## SrCa(O₂)(OH)₂ (P-1, triclinic), at 300 K
ML-r2SCAN results
tunnelling contribution as a percentage of thermal conductivity: 13.9

## Sr₃Hf₂O₇ (I4/mmm, tetragonal), at 300 K
ML-r2SCAN results
tunnelling contribution as a percentage of thermal conductivity: 25.0

## Ba3P2 (Ia-3), at 300 K
ML-r2SCAN+rVV10 results
tunnelling contribution as a percentage of thermal conductivity: 9.5

## Na₂BaAl₄Ti₄O₁₆ (Iba2, orthorhombic), at 300 K
ML-r2SCAN results
tunnelling contribution as a percentage of thermal conductivity: 21.9

## Cu₂TeS₃ (Cmc2₁, orthorhombic), at 300 K
ML-r2SCAN results
tunnelling contribution as a percentage of thermal conductivity: 5.7

## SeAs₂O₅ (Pnma, orthorhombic), at 300 K
ML-r2SCAN+U results
tunnelling contribution as a percentage of thermal conductivity: 19.9

## NaV₆FeF₁₇ (P-6, hexagonal), at 300 K
ML-r2SCAN+U results
tunnelling contribution as a percentage of thermal conductivity: 20.1

## Ba2Zn2Ga2Cr7Fe2O22 (P-3m1), at 300 K
ML-r2SCAN+U results
tunnelling contribution as a percentage of thermal conductivity: 10.7

## Al2Si2O7 (C2/m), at 300 K
ML-r2SCAN results
tunnelling contribution as a percentage of thermal conductivity: 3.5

## AcSeF (P63/mmc), at 300 K
ML-r2SCAN results
tunnelling contribution as a percentage of thermal conductivity: 2.2

## CaGa₄Se₇ (Cmcm, orthorhombic), at 300 K
ML-r2SCAN+rVV10 results
tunnelling contribution as a percentage of thermal conductivity: 13.1

## AsI (P4₂/ncm, tetragonal), at 300 K
ML-r2SCAN+rVV10 results
tunnelling contribution as a percentage of thermal conductivity: 6.9

## TaCu2Ag2PO8 (C2/c), at 300 K
ML-r2SCAN results
tunnelling contribution as a percentage of thermal conductivity: 42.2

## AgGeF₆ (P-1, triclinic), at 300 K
ML-r2SCAN results
tunnelling contribution as a percentage of thermal conductivity: 8.7

## HC₄O₄ (I4/mcm, tetragonal), at 300 K
ML-r2SCAN results
tunnelling contribution as a percentage of thermal conductivity: 11.7

## SrReO₃ (Pnma, orthorhombic), at 300 K
ML-r2SCAN results
tunnelling contribution as a percentage of thermal conductivity: 7.7

## TlMnCl3 (Aea2), at 300 K
ML-r2SCAN+U+rVV10 results
tunnelling contribution as a percentage of thermal conductivity: 28.9

## TbY3H8Br4O8 (C2/c), at 300 K
ML-r2SCAN+rVV10 results
tunnelling contribution as a percentage of thermal conductivity: 30.9

## Ba₂FeUO₆ (I4/mmm, tetragonal), at 300 K
ML-r2SCAN+U results
tunnelling contribution as a percentage of thermal conductivity: 8.6

## In2TeO6 (Pnnm), at 300 K
ML-r2SCAN results
tunnelling contribution as a percentage of thermal conductivity: 2.3

## MgCuTi₂O₆ (R3, rhombohedral), at 300 K
ML-r2SCAN results
tunnelling contribution as a percentage of thermal conductivity: 9.3

## LaIn₃O₆ (Ia-3, cubic), at 300 K
ML-r2SCAN results
tunnelling contribution as a percentage of thermal conductivity: 8.9

## MgGa₂Se₄ (R-3m, rhombohedral), at 300 K
ML-r2SCAN+rVV10 results
tunnelling contribution as a percentage of thermal conductivity: 1.2

## Ca₃Mg₅ZnO₉ (P4/n, tetragonal), at 300 K
ML-r2SCAN results
tunnelling contribution as a percentage of thermal conductivity: 13.7